Estimates, from a fitted model

For each compound: ML-estimated lattice thermal conductivity [W/mK]; ML-estimated highest phonon frequency [cm⁻¹]; ML-estimated fusion temperature [K]; ML-estimated Debye temperature [K]
YbBe2P2 = 11, 550, 1923, 447
Fe<sub>1.86</sub>Ni<sub>0.174</sub>Pd<sub>0.696</sub>Cu<sub>0.27</sub>P [I-4, tetragonal] = 2.8, 390, 1247, 348
Al9 Dy1 Fe6 Ho1 = 6.1, 400, 1578, 465
Al<sub>2</sub>As<sub>6</sub>Eu<sub>5</sub> = 1.7, 290, 1635, 236
Mg<sub>2</sub>N<sub>2</sub>Yb = 10, 510, 1990, 529
La<sub>0.184</sub>Ba<sub>0.736</sub>Fe<sub>4</sub>Sb<sub>12.04</sub> = 1.7, 250, 1181, 296
GeMnSn = 2.4, 230, 918, 297
ZrCo<sub>0.87</sub>Rh<sub>0.13</sub>Sb = 11, 260, 1899, 383
TiSiNi2 = 3.6, 310, 1796, 373
Na0.01Bi1.84Sb0.16Se3 = 0.69, 190, 978, 168
Ag<sub>3</sub>InS<sub>3</sub> [P2<sub>1</sub>3, cubic] = 0.43, 330, 997, 164
Al<sub>3</sub>Bi<sub>2</sub>Ca<sub>3</sub>Ga<sub>2</sub>Sb<sub>3</sub> = 1.9, 340, 1086, 224
Ag<sub>1.2</sub>Na<sub>0.8</sub>O = 3.5, 530, 1014, 233
AgAu<sub>2</sub>In = 1.3, 150, 985, 157
Pt<sub>2</sub>Sb<sub>6</sub>Sr<sub>5</sub> = 1.3, 180, 1416, 210
Cu<sub>0.01</sub>Bi<sub>2</sub>Te<sub>2</sub>Se<sub>0.85</sub>S<sub>0.15</sub> = 0.76, 170, 872, 162